ML estimates for possibly hypothetical materials (not simulated directly)

- trigonal Th₂ReS₆ [P3̄m1]: ML-r2SCAN shifted to the HSE06 gap Abbe value 6.8
- RbLi2Br2At [Cmcm]: ML-r2SCAN+rVV10 shifted to the HSE06 gap Abbe value 28.7
- tetragonal ordered In₃Ag₂I₄.₅Br₀.₅ [P4/mmm]: ML-r2SCAN+rVV10 shifted to the HSE06 gap Abbe value 7.3
- triclinic C₄H₉MgCl₂N₃O₁₁ [P1̄]: ML-r2SCAN+rVV10 shifted to the HSE06 gap Abbe value 42.3
- monoclinic Rb₄Nb₂O₇ [P2₁/m]: ML-r2SCAN+rVV10 shifted to the HSE06 gap Abbe value 39.1
- tetragonal TlPb₂Nb₃O₁₀ [P4/mmm]: ML-r2SCAN shifted to the HSE06 gap Abbe value 19.0
- Cs3ClBr2 [P-3m1]: ML-r2SCAN+rVV10 shifted to the HSE06 gap Abbe value 41.1
- C14H20N2O [P-1]: ML-r2SCAN+rVV10 shifted to the HSE06 gap Abbe value 31.8
- orthorhombic Li₄UF₈ [Pnma]: ML-r2SCAN+U shifted to the HSE06 gap Abbe value 76
- tetragonal Rb₂ZrI₂Cl₄ [I4/mmm]: ML-r2SCAN+U shifted to the HSE06 gap Abbe value 14.3
- trigonal Ga₂C₄As₂N₂H₁₆Se₇ [P3̄m1]: ML-r2SCAN+rVV10 shifted to the HSE06 gap Abbe value 9.2
- hexagonal DyGaO₃ [P6₃cm]: ML-r2SCAN shifted to the HSE06 gap Abbe value 44.9
- HoSF [Pmmn]: ML-r2SCAN+rVV10 shifted to the HSE06 gap Abbe value 20.1
- monoclinic Na₂TlYO₄ [P2/m]: ML-r2SCAN shifted to the HSE06 gap Abbe value 16.8
- LaScWO6 [P312]: ML-r2SCAN shifted to the HSE06 gap Abbe value 27.1
- monoclinic C₁₀H₉ClFeN₂O₅ [C2/m]: ML-r2SCAN+rVV10 shifted to the HSE06 gap Abbe value 17.1
- rhombohedral P₂₁H₃₀CuF₆As [R3]: ML-r2SCAN+rVV10 shifted to the HSE06 gap Abbe value 17.8
- triclinic CaHfTa₃Bi₃O₁₅ [P1̄]: ML-r2SCAN shifted to the HSE06 gap Abbe value 27.3
- monoclinic CsCuCrF₆ [C2]: ML-r2SCAN+U shifted to the HSE06 gap Abbe value 59.5
- Rb3TlTe2O8 [P-3m1]: ML-r2SCAN shifted to the HSE06 gap Abbe value 24.4
- CaPSe2I [C2/m]: ML-r2SCAN+rVV10 shifted to the HSE06 gap Abbe value 8.6
- cubic K₄PbTe₃O₁₂ [Im3̄m]: ML-r2SCAN shifted to the HSE06 gap+SOC Abbe value 12.9
- monoclinic ordered MgS₀.₅Se₀.₅ [Cm]: ML-r2SCAN+rVV10 shifted to the HSE06 gap Abbe value 21.7
- tetragonal ordered Ba₁.₅Sr₁.₅Mn₂Se₇ [I4/mmm]: ML-r2SCAN shifted to the HSE06 gap Abbe value 8.6
- monoclinic Li₂ZnGeO₄ [Pc]: ML-r2SCAN shifted to the HSE06 gap Abbe value 47.3
- LaTiBr7 [P21/c]: ML-r2SCAN shifted to the HSE06 gap Abbe value 8.5
- Mg2Ti3Pb2Se6O4 [Cc]: ML-r2SCAN shifted to the HSE06 gap Abbe value 7.0
- trigonal Tl₃ICl₂ [P3̄m1]: ML-r2SCAN shifted to the HSE06 gap+SOC Abbe value 9.5
- orthorhombic Hf₂ZrO₆ [C222]: ML-r2SCAN shifted to the HSE06 gap Abbe value 42.8
- cubic Cs₂SrNiF₆ [Fm3̄m]: ML-r2SCAN+U shifted to the HSE06 gap Abbe value 83
- triclinic MgNi₂(PS₄)₂F₂ [P1]: ML-r2SCAN+U shifted to the HSE06 gap Abbe value 8.8
- BrH4Cu(HSeO3)2Cl [Pnma]: ML-r2SCAN shifted to the HSE06 gap Abbe value 33.9